According to ML-GGA-PBEsol, orthorhombic TiBeSi (titanium beryllium silicide) (Imma) has an electrical resistivity at 300 K of 17 μΩ·cm. According to ML-PBEsol + SOC, tetragonal ordered Sn0.5Ge0.5Pt (P-42m) has an electrical resistivity at 300 K of 20 μΩ·cm. At the ML-r²SCAN level, Hf3S4 (P-1) shows an electrical resistivity at 300 K of 65 μΩ·cm. According to ML-r²SCAN, hexagonal intermetallic MoRh2Cu (P63/mmc) has an electrical resistivity at 300 K of 20 μΩ·cm. At the ML-r²SCAN level, trigonal Zr2Sn4Te7 (zirconium tin telluride) (P31m) shows an electrical resistivity at 300 K of 166 μΩ·cm. According to ML-r²SCAN, orthorhombic Ti3MoC3 (titanium molybdenum carbide) (Cmcm) has an electrical resistivity at 300 K of 42 μΩ·cm. At the ML-r²SCAN level, trigonal Mg2Al2P3IrPd3 (P3m1) shows an electrical resistivity at 300 K of 32 μΩ·cm. At the ML-r²SCAN level, MgTa5C6 (P31m) shows an electrical resistivity at 300 K of 58 μΩ·cm. At the ML-r²SCAN level, monoclinic Ni2Pd11Sb2 (nickel palladium antimonide) (C2/m) shows an electrical resistivity at 300 K of 22 μΩ·cm. According to ML-r²SCAN, MnTe4As4Pd8S (C2/m) has an electrical resistivity at 300 K of 62 μΩ·cm. At the ML-r²SCAN level, tetragonal intermetallic Pt2Au4Al (I4/mmm) shows an electrical resistivity at 300 K of 5 μΩ·cm. According to ML-r²SCAN, orthorhombic intermetallic La2Rh (Pnma) has an electrical resistivity at 300 K of 117 μΩ·cm.